Estimated by a model fitted to DFT

ML-r2SCAN+rVV10 predicts that cubic potassium(100) on top of cubic beryllium selenide (100) (remark: this method failed a lab check: work of separation) has a work per unit area to separate the interface into two free surfaces of 1 J m⁻².